Formula  Symmetry  Method  Bulk modulus [GPa]
RbBiTiVF6  #28  ML-r²SCAN  39.0